# A fitted model's guesses for known or invented materials (not calculations)

amorphous Nb77Si13Ta10 oxide | ML-r²SCAN+rVV10 (remark: a learned potential made the glass) | energy of formation: -2.87 eV/atom
amorphous Si38Al37Ta14Hf11 oxide | ML-r²SCAN+rVV10 (remark: a learned potential made the glass) | energy of formation: -3.10 eV/atom
amorphous Fe$_{81}$B$_{10}$W$_{9}$ | ML-DFT (r2SCAN) (remark: a learned potential made the glass) | energy of formation: 0.16 eV/atom
amorphous SiO$_{2}$-B$_{2}$O$_{3}$-P$_{2}$O$_{5}$ (molar ratio 88.9:7.2:3.9) | ML-r²SCAN+rVV10 (remark: a learned potential made the glass) | energy of formation: -2.87 eV/atom
amorphous C$_{66}$B$_{26}$N$_{8}$ (density 2.849 g/cm³) | ML-r²SCAN+rVV10 (remark: a learned potential made the glass) | energy of formation: 0.36 eV/atom
amorphous C67Si27H6 at 2.660 g/cm³ | ML-r²SCAN+rVV10 (remark: a learned potential made the glass) | energy of formation: 0.45 eV/atom
amorphous Fe59Y21B16Si4 | ML-DFT (r2SCAN) (remark: a learned potential made the glass) | energy of formation: 0.00 eV/atom
amorphous Ti$_{69}$W$_{15}$Ni$_{10}$B$_{6}$ | ML-DFT (r2SCAN) (remark: a learned potential made the glass) | energy of formation: 0.00 eV/atom
amorphous Si$_{0.89}$Ca$_{0.11}$O$_{0.87}$N$_{0.68}$ | ML-r²SCAN+rVV10 (remark: a learned potential made the glass) | energy of formation: -2.09 eV/atom
amorphous Ge$_{45}$S$_{35}$In$_{20}$ | ML-r²SCAN+rVV10 (remark: a learned potential made the glass) | energy of formation: -0.20 eV/atom
amorphous B$_{39}$Co$_{35}$W$_{13}$Cu$_{13}$ | ML-DFT (r2SCAN) (remark: a learned potential made the glass) | energy of formation: 0.03 eV/atom
amorphous Si$_{56}$H$_{26}$Mn$_{18}$ (density 2.187 g/cm³) | ML-r²SCAN+rVV10 (remark: a learned potential made the glass) | energy of formation: 0.10 eV/atom
amorphous B$_{56}$Si$_{44}$ (density 2.219 g/cm³) | ML-r²SCAN+rVV10 (remark: a learned potential made the glass) | energy of formation: 0.33 eV/atom
amorphous Te$_{65}$Sn$_{15}$Fe$_{14}$Se$_{6}$ | ML-r²SCAN+rVV10 (remark: a learned potential made the glass) | energy of formation: -0.04 eV/atom
amorphous Co40Fe22Ta21Nb17 | ML-DFT (r2SCAN) (remark: a learned potential made the glass) | energy of formation: 0.08 eV/atom
amorphous PbO-WO$_{3}$-La$_{2}$O$_{3}$ (molar ratio 68.8:27.1:4.2) | ML-r²SCAN+rVV10 (remark: a learned potential made the glass) | energy of formation: -1.91 eV/atom
amorphous Si$_{0.21}$C$_{0.33}$N$_{0.35}$H$_{0.11}$ (density 2.627 g/cm³) | ML-r²SCAN+rVV10 (remark: a learned potential made the glass) | energy of formation: -0.39 eV/atom
amorphous Na$_{65}$N$_{30}$O$_{5}$ (density 3.420 g/cm³) | ML-r²SCAN+rVV10 (remark: a learned potential made the glass) | energy of formation: -0.13 eV/atom
amorphous SnO$_{2}$-ZrO$_{2}$-ZnO-In$_{2}$O$_{3}$ (molar ratio 78.6:13.3:6.1:2) | ML-r²SCAN+rVV10 (remark: a learned potential made the glass) | energy of formation: -1.98 eV/atom
amorphous Y$_{0.51}$Hf$_{0.49}$O$_{0.89}$N$_{0.57}$ | ML-r²SCAN+rVV10 (remark: a learned potential made the glass) | energy of formation: -2.95 eV/atom
amorphous B$_{2}$O$_{3}$-Na$_{2}$O (molar ratio 60:40) | ML-r²SCAN+rVV10 (remark: a learned potential made the glass) | energy of formation: -2.44 eV/atom
amorphous S$_{76}$As$_{17}$Ge$_{7}$ | ML-r²SCAN+rVV10 (remark: a learned potential made the glass) | energy of formation: -0.05 eV/atom
amorphous Se$_{84}$Te$_{10}$As$_{6}$ | ML-r²SCAN+rVV10 (remark: a learned potential made the glass) | energy of formation: 0.09 eV/atom
amorphous TiO$_{2}$-SrO-ZrO$_{2}$ (molar ratio 69:20:11) | ML-r²SCAN+rVV10 (remark: a learned potential made the glass) | energy of formation: -3.41 eV/atom